# Output of a DFT surrogate for possibly hypothetical materials

Formula; Space group; Case; Functional; Remark; Result
Ag2SiPo2Se (110); Cmc2_1, #36; from the bulk band edges; ML-r2SCAN+rVV10; -; IP 4.89 eV
amorphous S30Si19Ga16Se35; -; -; ML-r2SCAN+D3; a learned potential made the glass; predicted bandgap without tail states 2.25 eV
Mg(0001) on CdF2(111) (fluorite structure); -; -; ML-r2SCAN+rVV10; this method failed a lab check; W_sep 1.35 J m-2
CaCo3Ti4O12; Im-3; -; ML-r2SCAN+U; -; formation enthalpy -2.73 eV atom⁻¹